Predictions of a model fitted to DFT for known or invented materials (not first-principles results):

When CuCo4InS8 in F-43m is calculated with ML-r²SCAN, the shear modulus is 56 GPa.

We ran ML-r2SCAN+rVV10 with HSE06 band edges on M'-GdTaO4(001) contacted by cubic tetrairon nitride (100) (remark: this method failed a lab check; 4f levels left out) and found that its n-SBH is 1.52 eV.

When the CsLiB2N14(0001) surface in P-6m2, no. 187 is calculated with ML-r²SCAN, the E_surf is 0.10 J/m².

We ran ML-HSE06 + spin-orbit coupling on In0.5Ga0.5As/In0.8125Al0.1875As on InP(001) (remark: this method failed a lab check) and found that its valence band offset ΔEv (positive if lower in In0.8125Al0.1875As) is 0.02 eV.

When Na6OTe2 in Fm-3m, no. 225 is calculated with ML-r2SCAN+rVV10, the predicted VBM–CBM gap is 2.40 eV.

When a tungsten(110) contact to arsenene monolayer is calculated with ML-r2SCAN+rVV10 with HSE06 band edges (remark: this method failed a lab check), the n-SBH is 0.88 eV.

We ran ML-r²SCAN on CoCu4Sn4Ru7 in Pbcm and found that its formation energy is 0.05 eV/atom.

We ran ML-r²SCAN on AgIn on a-ZrO2 (remark: a learned potential made the glass; this method failed a lab check) and found that its eWF is 3.98 eV.